Estimated by a model fitted to DFT

Formula	Symmetry	System	Method	Remark	Result
baddeleyite-type HfO2	-	nearest-neighbour configuration of one Mn atom in an interstitial position and one Sc atom in place of a host Hf atom	ML-predicted HSE06	-	fixed-charge binding energy (q = -2) 0 eV
diamond cubic Si	Fd-3m	pair made of an interstitial C atom and an interstitial vanadium atom	surrogate hybrid DFT (HSE06)	shallow levels aren't counted	(0/-1) charge transition level above the VBM 1.06 eV
β-Ga2O3	C2/m	substitutional Hf on the Ga sublattice next to Hf in place of one Ga atom	estimated HSE06	-	binding energy of the neutral pair -0.32 eV
cassiterite (SnO2)	-	K occupying one Sn site paired with Nb substituting for Sn at nearest-neighbour distance	estimated HSE06	shallow levels aren't counted	(0/-1) level measured from the valence band maximum 0.93 eV
rhombohedral LaAlO3	R-3c	first-neighbour pair formed by a single Si atom replacing La and the Cl-on-O substitution	ML-predicted HSE06	-	fixed-charge binding energy for Cl_O(+2) + Si_La(+2) → Cl_O–Si_La(+4) 0.5 eV
diamond	-	Cr_C–V_C pair with charge +1	estimated r2SCAN	-	activation energy for migration 7.99 eV
4H-SiC	P63mc	substitutional Be on the C site paired with the B_C substitutional defect at nearest-neighbour distance	ML-estimated HSE06	shallow levels aren't counted	ε(-1/-2) referenced to the valence band edge 1.66 eV
cubic Sc2O3	-	C on the O site next to Mo on the Sc site	ML-estimated HSE06	shallow levels aren't counted	ε(+1/0) − E_V 2.99 eV
monoclinic ZrO2	-	N_O-O_i pair	estimated HSE06	-	neutral binding energy 1.33 eV
cubic BN	-	Sc_B-V_B complex	surrogate HSE06	-	binding energy (attraction positive) for Sc_B(0) + v_B(-1) → Sc_B–v_B(-1) 1.61 eV
θ-Al2O3	-	Fe on Al's site next to Si on O's site	ML-estimated HSE06	-	binding energy associated with Fe_Al(0) + Si_O(+2) → Fe_Al–Si_O(+2) 1.89 eV
wurtzite BeO	P63mc	S_O-Ni_i pair	ML-estimated HSE06	-	binding energy (positive if they attract) (between neutral defects) 0.65 eV
zinc-blende AlAs	-	I on As's site next to Si on Al's site	ML-estimated HSE06	-	binding energy (Fermi level at the valence band's top) -0.96 eV
Si2N2O	Cmc21	Cl on O's site next to a vacancy of Si	estimated HSE06	shallow levels aren't counted	+2/+1 thermodynamic level (from VBM) 0.24 eV
Ir	Fm-3m	Ge migration by the vacancy mechanism, fcc, on Ir's site, paired with a vacancy of Ir	surrogate r2SCAN	-	migration barrier 2.11 eV
hexagonal La2O3	P-3m1	one S atom in place of a host O atom immediately neighbouring H at an interstitial site	ML-HSE06	-	binding energy (positive if they attract) (S_O(0) + H_i(+1) → S_O–H_i(+1)) 0.5 eV